All results below come from a machine-learned surrogate that estimates what the named method would give; none is a calculation or measurement. Some random noise has been added.

The value we adopt for the ML-r2SCAN+rVV10 work of separation of the interface between V(110) and X1 oxyorthosilicate-type La2SiO5(-101) containing 9.7 atoms/nm² of Mn (remark: this method failed a lab check: a work of adhesion's change between two substrates) is 1.31 J/m2.
Estimated relaxed separation energy per unit area for TiAl(101) bonded to X1 oxyorthosilicate-type La2SiO5(-101) with a sheet density of 4.8e14 Cl atoms per cm² in between (remark: this method failed a lab check: a work of adhesion's change between two substrates) (ML-r2SCAN+rVV10): about 0.6 J/m2.
The ML-r2SCAN+rVV10 relaxed work of separation (cost per unit area of detaching the film, with the impurity on the more favourable face) for the Sb(0001)/B-ended ZrB2(0001) (aluminium diboride structure) stack with Ti at 1.71 monolayer coverage between the layers (remark: this method has passed no lab check, and failed one on pairs that react) is 3.88 J/m².
Property: interfacial work of separation; system: In(101) on V-ended aluminium diboride-type VB2(0001) with C at a dose of 7.2e14 cm^-2 where the two meet (remark: this method has passed no lab check, and failed one on pairs that react); ML-r2SCAN+rVV10 value: 2.1 J/m2.
The predicted separation energy per unit area (after relaxation, impurity kept on the side that minimizes the energy) for the Bi(0001)/V-ended aluminium diboride-type VB2(0001) boundary decorated with 9.7 atoms/nm² of H (remark: this method has passed no lab check, and failed one on pairs that react), using ML-r2SCAN+rVV10, is 0.7 J/m².
Next is Bi(0001) deposited over N at 0.57 monolayer coverage on A-type sesquioxide-type La2O3(0001) (remark: not checked against measurements), where ML-r2SCAN puts the interfacial work of separation at 0.03 J/m2.
For the relaxed separation work (lower of the values for leaving the impurity on the film or on the substrate) of an interface holding 2.2e14 atoms/cm² of Al between Co(0001) and tetragonal zirconia-type ZrO2(101) (remark: not checked against measurements), ML-r2SCAN yields 0.90 J/m2.
In the case of Ag(111) on Ti-ended Ti5Si3(10-11) (Mn5Si3 structure) with B at 8.2 atoms per nm² between them (remark: not checked against measurements), the relaxed adhesion energy (work per area to split the interface, minimized over which surface keeps the impurity) from ML-r2SCAN is 1.7 J/m².
Applied to a layer of Pd(111) on a substrate of ζ-Fe2N-type Mo2C(111) with an amount of C equivalent to 0.40 ML sandwiched between them (remark: not checked against measurements), ML-r2SCAN gives the work of separation as 2.37 J/m2.
Next is an interface holding a sheet density of 5.5e14 B atoms per cm² between Bi(0001) and niobium monoxide-type NbO(110) (remark: not checked against measurements), where ML-r2SCAN puts the separation energy per unit area (after relaxation, impurity kept on the side that minimizes the energy) at 0.6 J/m2.
Estimated separation energy per unit area (after relaxation, impurity kept on the side that minimizes the energy) for the Au(111)-on-rock salt-type KCl(001) interface carrying Cl at an areal density of 8.6 nm^-2 (remark: this method failed a lab check: a work of adhesion's change between two substrates) (ML-r2SCAN+rVV10): about 0.6 J/m2.
Turning to Mo(110) bonded to tetragonal zirconia-type ZrO2(001) with 12.2 atoms/nm² of C in between (remark: not checked against measurements), the ML-r2SCAN work of separation amounts to about 0.21 J/m2.
We consider the Rh(111)-on-lithium niobate-type LiNbO3(11-20) interface carrying a sheet density of 4.9e14 C atoms per cm² (remark: not checked against measurements), for which the ML-r2SCAN relaxed film-substrate work of separation is about 0.61 J/m2.
The value we adopt for the ML-r2SCAN work of separation after relaxation of an overlayer of TiN(001) on Mo-ended CuAl2-type Mo2B(001) with Ti at an areal density of 12.3 nm^-2 at the buried interface (remark: not checked against measurements) is about 2.7 J/m².
